Machine-learning estimates, not calculations

Q: What does ML-HSE06 give for the Br_O substitutional defect in the first coordination shell of substitutional F on the O site in β-Ga2O3?
A: The charge-neutral pair binding energy is -0.25 eV.